1. TiN(001)/VN(110) stack: ML-r2SCAN+rVV10 (remark: this method failed a lab check) ideal work of separation 2.51 J m⁻²
2. TiN(001) on MgGa2O4(001) (spinel structure): ML-r2SCAN+rVV10 (remark: this method failed a lab check) ideal work of separation 1.25 J m⁻²
3. La(111)/Mo$_{5}$Si$_{3}$(101) stack: ML-r2SCAN+rVV10 (remark: this method failed a lab check) ideal work of separation 3.19 J m⁻²
4. Pd(001) on Al-ended LiAlO2(101) (γ-LiAlO2 structure): ML-r2SCAN+rVV10 (remark: this method failed a lab check) ideal work of separation 1.48 J m⁻²
5. Ru(0001)/NiGe(111) stack: ML-r2SCAN+rVV10 (remark: this method failed a lab check) ideal work of separation 3.73 J m⁻²
6. Al(001)/ZrSiO$_{4}$(101) stack: ML-r2SCAN+rVV10 (remark: this method failed a lab check) ideal work of separation 1.20 J m⁻²
7. TiN(001)/RhSi(110) stack: ML-r2SCAN+rVV10 (remark: this method failed a lab check) ideal work of separation 1.67 J m⁻²
8. Ir(001)/Ca-terminated CaSnO$_{3}$(010) stack: ML-r2SCAN+rVV10 (remark: this method failed a lab check) ideal work of separation 1.37 J m⁻²
9. Pd(001) on Ti2N(110) (anti-rutile structure): ML-r2SCAN+rVV10 (remark: this method failed a lab check) ideal work of separation 4.47 J m⁻²
10. Sn(100)/Ru-terminated RuSi(111) stack: ML-r2SCAN+rVV10 (remark: this method failed a lab check) ideal work of separation 2.02 J m⁻²
11. Zn(0001)/LaInO$_{3}$(010) stack: ML-r2SCAN+rVV10 (remark: this method failed a lab check) ideal work of separation 1.84 J m⁻²
12. La(111) on BaWO4(001) (scheelite structure): ML-r2SCAN+rVV10 (remark: this method failed a lab check) ideal work of separation 1.10 J m⁻²
13. Sb(0001)/Mo-terminated Mo$_{2}$B(001) stack: ML-r2SCAN+rVV10 (remark: this method failed a lab check) ideal work of separation 2.26 J m⁻²
14. Fe(110)/zinc blende-structured SiC(110) stack: ML-r2SCAN+rVV10 (remark: this method failed a lab check) ideal work of separation 3.82 J m⁻²
15. Hf(0001) on RhSi(110) (FeSi structure): ML-r2SCAN+rVV10 (remark: this method failed a lab check) ideal work of separation 4.04 J m⁻²
16. Pt(001)/YOF(0001) stack: ML-r2SCAN+rVV10 (remark: this method failed a lab check) ideal work of separation 0.54 J m⁻²